These calculated values have been blurred a little, so none is exact

* GaN, fluorine-cadmium pair (F_i–Cd_Ga): approximate DFT-HSE06 (remark: Cd_Ga–F_i(+1) can rearrange into a lower defect; Cd_Ga–F_i can rearrange into a lower defect) (+/0) level relative to the valence band maximum 0.59 eV
* 4H-SiC, nitrogen-phosphorus pair (N_i–P_C): approximate DFT-HSE06 (remark: N_i can rearrange into a lower defect) complex binding energy (neutral pair from neutral constituents, > 0 is attractive) 1.48 eV
* θ-Al2O3 (C2/m), Ga on Al's site next to Hf on Al's site: approximate DFT-HSE06 complex binding energy (Ga_Al^0 + Hf_Al^- ⇌ (Ga_Al–Hf_Al)^-, > 0 is attractive) 0.94 eV
* ordered Hf0.5Zr0.5O2 (Pc), titanium-lanthanum pair (Ti_Hf–La_Hf), atomically ordered alloy: approximate DFT-HSE06 complex binding energy (La_Hf^- + Ti_Hf^- ⇌ (La_Hf–Ti_Hf)^2-, > 0 is attractive) 0.03 eV
* baddeleyite-type HfO2, strontium-lutetium pair (Sr_Hf–Lu_Hf): approximate DFT-HSE06 (remark: the host may rearrange around Lu_Hf–Sr_Hf(0); the host may rearrange around Lu_Hf–Sr_Hf(-1)) (0/−) level's depth below the conduction band minimum 4.61 eV
* wurtzite AlN (P63mc), Zr on Al's site next to a vacancy of Al: approximate DFT-HSE06 (0/−) level relative to the valence band maximum 1.83 eV
* monoclinic ZrO2, fluorine-fluorine pair (F_i–F_O): approximate DFT-HSE06 (remark: F_O–F_i can rearrange into a lower defect; F_i can rearrange into a lower defect) complex binding energy (F_O^+ + F_i^- ⇌ (F_O–F_i)^0, > 0 is attractive) 0.42 eV
* tetragonal SrTiO3 (I4/mcm), magnesium-magnesium pair (Mg_Ti–Mg_Ti): approximate DFT-HSE06 (remark: sensitive to the host's soft mode; the perfect host can distort, which the reference lacks; the host may rearrange around Mg_Ti–Mg_Ti(0); the host may rearrange around Mg_Ti(0)) complex binding energy (Fermi level at the host's own trapped hole's level, > 0 is attractive) -0.09 eV